Estimated by a model fitted to DFT

| compound | functional | remark | result |
|---|---|---|---|
| Ni3Se2(11-20)/Hf(10-11) junction | ML-predicted r²SCAN+rVV10 | - | work of interfacial separation 4.39 J/m^2 |
| PtCoO2(0001)/LuMg(110) junction | ML-predicted r²SCAN+rVV10 | - | work of interfacial separation 6.14 J/m^2 |
| Li3PO4(110) (lithiophosphate structure) with a CuZn(110) overlayer | ML-predicted r²SCAN+rVV10 | this method failed a lab check: a work of adhesion's change between two substrates | work of separation (WoS) 0.48 J/m^2 |
| ScSb(100)/Y5Si3(10-10) junction | ML-predicted r²SCAN+rVV10 | - | work of interfacial separation 1.72 J/m^2 |
| ErMg(100)/LaSe(100) junction | ML-predicted r²SCAN+rVV10 | - | work of interfacial separation 1.33 J/m^2 |
| I-4 Zr3Te(110) on I4/mmm TiAl3(001) | ML-predicted r²SCAN+rVV10 | - | work of interfacial separation 3.68 J/m^2 |
| Ni(001) on Si3N4(10−10) (β-silicon nitride structure) | ML-predicted r²SCAN+rVV10 | this method failed its lab check | work of separation (WoS) 3.02 J/m^2 |
| Mg(0001)/SrSi6N8(110) junction | ML-predicted r²SCAN+rVV10 | this method failed a lab check: work of separation | work of interfacial separation 2.2 J/m^2 |
| ScS(100)/CoGe(001) junction | ML-predicted r²SCAN+rVV10 | - | work of interfacial separation 2.54 J/m^2 |
| Zr3AlN(001)/NbIr(100) junction | ML-predicted r²SCAN+rVV10 | - | work of interfacial separation 4.69 J/m^2 |
| TiB(210) (FeB structure) with a Hf(0001) overlayer | ML-predicted r²SCAN+rVV10 | this method has passed no lab check, and failed one on pairs that react | work of separation (WoS) 3.94 J/m^2 |
| R-3m Pt3Te4(0001) on I222 Ag2BaSnSe4(010) | ML-predicted r²SCAN+rVV10 | this method failed a lab check: work of separation | work of interfacial separation 0.32 J/m^2 |
| LuMg(100)/Cr3C(010) junction | ML-predicted r²SCAN+rVV10 | - | work of interfacial separation 3.84 J/m^2 |
| Pm-3m CoAl(110) on I-42d CuGaSe2(110) | ML-predicted r²SCAN+rVV10 | this method failed a lab check: work of separation | work of interfacial separation 1.65 J/m^2 |
| Pm-3m FeNi3(100) on P4/mmm NbRu(101) | ML-predicted r²SCAN+rVV10 | - | work of interfacial separation 4.99 J/m^2 |
| TiRe(110)/Sr2GeSe4(100) junction | ML-predicted r²SCAN+rVV10 | this method failed a lab check: work of separation | work of interfacial separation 1.52 J/m^2 |
| Bi2Ir2O7(110)/Cr(110) junction | ML-predicted r²SCAN+rVV10 | - | work of interfacial separation 4.52 J/m^2 |
| CuAlS2(110)/Cs2ZrCl6(110) junction | ML-predicted r²SCAN+rVV10 | - | work of interfacial separation 0.39 J/m^2 |
| LuS(100)/Cr3C2(100) junction | ML-predicted r²SCAN+rVV10 | - | work of interfacial separation 2.87 J/m^2 |
| Fm-3m Rb2S(110) on F-43m GaN(110) | ML-predicted r²SCAN+rVV10 | - | work of interfacial separation 0.89 J/m^2 |
| bcc W(110)/NbGa3(112) junction | ML-predicted r²SCAN+rVV10 | - | work of interfacial separation 4.47 J/m^2 |
| Cu2ZnGeSe4(001)/AgAuF4(100) junction | ML-predicted r²SCAN+rVV10 | - | work of interfacial separation 0.51 J/m^2 |
| NbP(103)/AlP(110) junction | ML-predicted r²SCAN+rVV10 | this method failed a lab check: work of separation | work of interfacial separation 1.14 J/m^2 |
| NbB2(10-11)/GeSe(100) junction | ML-predicted r²SCAN+rVV10 | this method failed a lab check: work of separation | work of interfacial separation 0.92 J/m^2 |
| Nb2B3(010)/TlInTe2(110) junction | ML-predicted r²SCAN+rVV10 | this method failed a lab check: work of separation | work of interfacial separation 2.23 J/m^2 |
| LaPd3(100)/tetragonal MoO2(100) junction | ML-predicted r²SCAN+rVV10 | - | work of interfacial separation 2.02 J/m^2 |
| ScNi2(111)/CdSiAs2(110) junction | ML-predicted r²SCAN+rVV10 | this method failed a lab check: work of separation | work of interfacial separation 2.46 J/m^2 |
| FeF2(001)/YNiBi(100) junction | ML-predicted r²SCAN+rVV10 | - | work of interfacial separation 1.68 J/m^2 |
| VIr3(111)/Pd(100) junction | ML-predicted r²SCAN+rVV10 | - | work of interfacial separation 4.44 J/m^2 |
| NbB(010)/Hf3AlN(001) junction | ML-predicted r²SCAN+rVV10 | - | work of interfacial separation 4.34 J/m^2 |
| TiIr3(111)/VTc(111) junction | ML-predicted r²SCAN+rVV10 | - | work of interfacial separation 4.86 J/m^2 |
| TiRu(100)/Sb2Te(0001) junction | ML-predicted r²SCAN+rVV10 | - | work of interfacial separation 2.38 J/m^2 |